Machine-learning estimates, not calculations

hexagonal Ta4AlC3 (0001)/orthorhombic YAlO3 (110) was studied in ML-estimated r2SCAN+rVV10 (remark: this method failed a lab check: work of separation), where its work of separation equals 2 J/m^2.

Within ML-estimated r2SCAN+rVV10, Al (001) on ZrSi2 (001) (remark: this method has passed no lab check, and failed one on pairs that react) is found to have a work of separation of 2.3 J/m^2.

Within ML-estimated r2SCAN+rVV10, C2/m TiO(20-1) on R-3m Bi2Te3(0001) (remark: this method failed a lab check: work of separation) is found to have a work of separation of 1.3 J/m^2.

trigonal Te (10-10)/orthorhombic Zn2SnO4 (010) [spinel (110)] was studied in ML-estimated r2SCAN+rVV10, where its work of separation equals 0.7 J/m^2.

marcasite-type CuSe2 (010)/α-CdP2 (110) was studied in ML-estimated r2SCAN+rVV10 (remark: this method failed a lab check: work of separation), where its work of separation equals 0.6 J/m^2.

Within ML-estimated r2SCAN+rVV10, P4/nmm ZrSiS(001) on Fd-3m LaNi2(111) is found to have a work of separation of 1.7 J/m^2.

Zr(0001) on MoC(10−10) (tungsten carbide structure) was studied in ML-estimated r2SCAN+rVV10 (remark: this method has passed no lab check, and failed one on pairs that react), where its work of separation equals 5.7 J/m^2.

Within ML-estimated r2SCAN+rVV10, Cmmm BiTi8O7(010) on P-421m BaTe3(100) (remark: this method failed a lab check: work of separation) is found to have a work of separation of 1.2 J/m^2.

cubic Si (110)/rhombohedral NaHoS2 (10-14) was studied in ML-estimated r2SCAN+rVV10, where its work of separation equals 0.9 J/m^2.

Within ML-estimated r2SCAN+rVV10, hexagonal Hf5Ge3 (0001)/cubic ZnS (111)A (remark: this method failed a lab check: work of separation) is found to have a work of separation of 2.3 J/m^2.

Within ML-estimated r2SCAN+rVV10, trigonal Li2CeP2 (0001)/tetragonal AgYTe2 (101) is found to have a work of separation of 0.5 J/m^2.

Within ML-estimated r2SCAN+rVV10, F-43m CdS(110) on Imma BaPbO3(100) is found to have a work of separation of 1.2 J/m^2.